Machine-learning estimates, not calculations

crystal & system & functional & remark & transition level ε(0/−) measured from the VBM [eV] \\
\hline
ferroelectric orthorhombic HfO$_{2}$ & defect pair of molybdenum incorporated on the hafnium sublattice and sulfur incorporated on the oxygen sublattice (MoHf–SO) & ML-HSE & shallow levels aren't counted & 4.39 \\